- Fm-3m CaSe(100) on Fd-3m Ge(110): ML-r2SCAN+rVV10 with HSE06 band edges valence offset (film less substrate) -1.69 eV
- Ba3GeO (010) (Pnma) on top of Ga2AsP (100) (P-4m2) [zincblende (110)]: ML-r2SCAN+rVV10 with HSE06 band edges valence offset (film less substrate) 0.65 eV
- KLaO2 (0001) (R-3m) on top of CdSe (110) (F-43m): ML-r2SCAN+rVV10 with HSE06 band edges valence offset (film less substrate) 1.32 eV
- PbS (100) (Fm-3m) on top of Bi2SiO5 (110) (Cmc21), coincidence cell 3: ML-r2SCAN+rVV10 with HSE06 band edges valence offset (film less substrate) 2.38 eV
- R-3m LiRhO2(0001) on F-43m GaN(110): ML-r2SCAN+rVV10 with HSE06 band edges valence offset (film less substrate) 0.26 eV
- Pb3O4 (110) (Pbam) on top of SnO2 (110) (P42/mnm): ML-r2SCAN+rVV10 with HSE06 band edges valence offset (film less substrate) 1.89 eV
- Ag2BaS2 (0001) (P-3m1) on top of SnO2 (110) (P42/mnm): ML-r2SCAN+rVV10 with HSE06 band edges valence offset (film less substrate) 2.70 eV
- CdCl2 (0001) (R-3m) on top of Ga2O3 (100) (C2/m): ML-r2SCAN+rVV10 with HSE06 band edges valence offset (film less substrate) -0.72 eV